Predictions of a model fitted to DFT for possibly hypothetical materials (not simulated directly).

Calculations on the (010) surface of Zr2AgC (space group Cmcm) with ML-DFT-r2SCAN yield a WF of 4.31 eV.